Machine-learning estimates for materials that may not exist (not calculations):

[ML-r2SCAN] Mo2N deposited on BP(110): interfacial energy σ = 1.70 J/m^2
[ML-r2SCAN] Sr23HgN16 (space group P-3m1), (02-21) surface: surface formation energy = 0.64 J/m^2